A fitted model's guesses for known or invented materials

At the ML-r²SCAN+rVV10 with HSE06 band edges level, a trigonal BaMg₂As₂ (0001)/rhombohedral strontium cyanamide (011̄2) heterostructure shows a band offset VBM(BaMg₂As₂) − VBM(SrCN₂) of 2.08 eV.